Learned estimates of DFT results (not calculations)

CuPt3 (space group Pm-3m, cubic) / ML-DFT-PBEsol / electrical resistivity at 300 K: 10.0 μΩ·cm
LiBeN (space group I4_1/acd, tetragonal), neutral N vacancy defect, N-rich / ML-DFT-r2SCAN / defect formation energy: 5.20 eV
BaCuAgGe2 (space group P4mm, tetragonal) / ML-DFT-PBEsol / formation energy from the elements: -0.31 eV atom⁻¹
As2Se2S(01-18) slab (space group R-3m, rhombohedral), from the bulk band edges / ML-r2SCAN+rVV10 / ionization potential: 5.20 eV
ZnInScO4 (space group Cmcm, orthorhombic), In-on-Zn antisite, in the growth environment that most promotes this defect / ML-r2SCAN with HSE06 band edges (remark: further charges may be stable) / formation energy for EF in the middle of the band gap: -0.50 eV
Ca2CoCuN (space group P4/mmm, tetragonal) / ML-DFT-r2SCAN / modulus of rigidity (G): 45.4 GPa
La2ScZrSb4 (space group P2/m, monoclinic) / ML-r2SCAN+rVV10 / bulk modulus: 70 GPa
LaMgZr2Sc3(111) slab (space group Pnnm, orthorhombic) / ML-DFT-r2SCAN / γ_surf: 1.23 J/m^2